Estimates only: a machine-learned model predicted what each named method would give, and no value below is a calculation or measurement. Some random noise has been added.

The estimated r2SCAN prediction for the interface segregation energy of Zn at an interstitial site located at the Si(111)/IrGe boundary (remark: an idealized interface) is -2.26 eV.
Estimated defect-pair binding energy (all species neutral, positive for attraction) for the first-neighbour pair formed by interstitial Fe and one Hf atom in place of a host In atom in InGaZnO4 (estimated HSE06): -0.1 eV.
Checked the estimated r2SCAN+rVV10 separation energy per unit area (after relaxation, impurity kept on the side that minimizes the energy) for a film of NiAl(110) on Mo5Si3(101) (W5Si3 structure) with 1.3e15 atoms/cm² of C at the interface (remark: this method has passed no lab check, and failed one on pairs that react) and got 2.7 J/m2.
Using estimated HSE06, we find that the pair dissociation energy (energy needed to split the neutral pair into isolated neutral defects) for a complex of Pd occupying one Si site and Se on the O sublattice at nearest-neighbour separation in Si2N2O is about 1.71 eV.
The value we adopt for the estimated HSE06 defect-pair binding energy (all species neutral, positive for attraction) of the Sc interstitial with an interstitial Pd atom as its nearest neighbour in SiGe (F-43m) is 1.11 eV.
[estimated HSE06] The binding energy (energy released when two neutral defects form a neutral pair) for W at a site normally held by Ge immediately neighbouring Sb at a site normally held by Si in SiGe is 1.96 eV.
For the interstitial-to-cluster binding energy of one H atom in an interstitial position held at a single BiV defect in germanium (remark: all defects neutral), estimated HSE06 yields 2.04 eV.
For reference, the estimated HSE06 interstitial binding energy (relative to the existing neutral cluster and a distant neutral interstitial, positive if bound) for the defect in germanium made by adding a single S interstitial to the vacancy-dopant cluster S3V is 2.0 eV.
According to estimated HSE06, the pairing energy (isolated neutral defects minus neutral pair, positive if bound) for AlAs (F-43m) with the Mo_i defect sitting right next to Hf at an interstitial site equals 0.9 eV.
The table lists the estimated r2SCAN bulk-to-interface transfer energy (dopant energy at the best interface site minus that in the semiconductor) for the Cu interstitial sitting between the Mo3Ge film and the Si(111) surface (remark: an idealized interface) as about -1.8 eV.
For the ZnV cluster in germanium after capturing the Na_i defect, the estimated HSE06 interstitial detachment energy (cost of moving the added interstitial far from the cluster, all species neutral) is about 1.58 eV.
The estimated r2SCAN+rVV10 data give the relaxed interfacial work of separation for the Sn(100)/MoB(110) (α-MoB structure) stack with S at an areal density of 8.1 nm^-2 between the layers (remark: this method has passed no lab check, and failed one on pairs that react) as 0.3 J/m².
Method: estimated HSE06; property: neutral-pair binding energy; structure: Sb at a site normally held by Te and the Ca_Cd substitutional defect on neighbouring sites in CdTe (F-43m); value: 0.51 eV.
If estimated HSE06 is used for the B_i defect and one As atom in place of a host C atom in adjacent positions in the 3C-SiC lattice, the resulting pair stabilization energy (energy saved by combining two neutral defects into a neutral complex) is about -0.1 eV.
For reference, the estimated r2SCAN dopant segregation energy for Si at a site normally held by Ge at the plane of contact between amorphous TiO2 and Ge(001) (remark: an idealized interface; a learned potential made the glass) is about -1.7 eV.
The dopant segregation energy (best interface site relative to the semiconductor interior, negative if the interface is preferred) for Mo at an interstitial site at the buried interface of ScRu-covered Si(111) (remark: an idealized interface), according to estimated r2SCAN, is -2.80 eV.
